Predictions of a model fitted to DFT.

| Compound | Functional | Remark | Ideal work of separation (W_sep) [J m⁻²] |
|---|---|---|---|
| film of cubic KCl(100) on monoclinic NdNbO₄(110) | ML-r2SCAN+rVV10 | this method failed a lab check | 0.58 |
| film of delafossite PtCoO₂(0001) on SiC(100) (F4̄3m) | ML-r2SCAN+rVV10 | this method failed a lab check | 6.21 |
| film of cubic PbSe(111) on cubic NbO(100) | ML-r2SCAN+rVV10 | this method failed a lab check | 1.97 |
| film of WC-type MoP(101̄0) on half-Heusler VFeSb(100) | ML-r2SCAN+rVV10 | this method failed a lab check | 2.90 |
| Pm-3m CsPbCl3(110) on Fd-3m Si(100), fit 2 | ML-r2SCAN+rVV10 | this method failed a lab check | 0.83 |
| P41212 SiO2(001) on R-3c AlF3(10-11) | ML-r2SCAN+rVV10 | this method failed a lab check | 2.36 |
| film of bct Pa(110) on tetragonal InPS₄(100) | ML-r2SCAN+rVV10 | this method failed a lab check | 2.50 |
| film of orthorhombic Tl₂BeF₄(001) on orthorhombic GeAsSe(001) | ML-r2SCAN+rVV10 | this method failed a lab check | 0.23 |
| film of rhombohedral BaSnF₆(011̄2) on ferroelectric orthorhombic ZrO₂(110) | ML-r2SCAN+rVV10 | this method failed a lab check | 1.16 |
| Pm-3m YB6(111) on Fm-3m CaF2(111) | ML-r2SCAN+rVV10 | this method failed a lab check | 0.55 |
| film of cubic Laves phase ScNi₂(110) on orthorhombic Sr₂PdO₃(001) | ML-r2SCAN+rVV10 | this method failed a lab check | 2.13 |
| film of C15 YRh₂(111) on tetragonal BaTe₃(100) | ML-r2SCAN+rVV10 | this method failed a lab check | 2.60 |